Estimated by a model fitted to DFT

SiC, diffusing Zr interstitials, q = 0, 3C
functional: surrogate HSE06
hopping barrier for long-range diffusion: 1.78 eV